Surrogate-model predictions

We ran ML-estimated r2SCAN+rVV10 on Ni$_3$Se$_2$(10$\bar{1}$1) grown on LaOF(100) (remark: this method failed a lab check: work of separation) and found that its work of separation is 0.63 J/m².